Estimates for ideal, clean interfaces

ML-estimated r2SCAN+rVV10 predicts that AlB2-type yttrium disilicide (11-20)/cubic MgAu(111) has an ideal work of separation of 1.72 J m-2.
ML-estimated r2SCAN+rVV10 gives rhombohedral HgIn(11-20)/monoclinic Ni3Sn4(100) an ideal work of separation of 2.09 J m-2.
ML-estimated r2SCAN+rVV10 predicts that cubic MgSe2(110)/tetragonal mercuric iodide (001) has an ideal work of separation of 0.23 J m-2.
ML-estimated r2SCAN+rVV10 predicts that fluorite-type nickel disilicide (110)/tetragonal Y2BiO2(103) has an ideal work of separation of 1.17 J m-2.
ML-estimated r2SCAN+rVV10 predicts that cubic zirconium carbide (100)/perovskite Ti3AlC(100) has an ideal work of separation of 2.78 J m-2.
ML-estimated r2SCAN+rVV10 predicts that trigonal zirconium diselenide (0001)/cubic lead sulfide (111) has an ideal work of separation of 0.29 J m-2.
ML-estimated r2SCAN+rVV10 predicts that cubic NiMnSb(110)/cubic gallium arsenide (100) (remark: this method failed a lab check: work of separation) has an ideal work of separation of 1.75 J m-2.
ML-estimated r2SCAN+rVV10 gives bcc radium(110)/orthorhombic niobium monoboride (010) an ideal work of separation of 1.24 J m-2.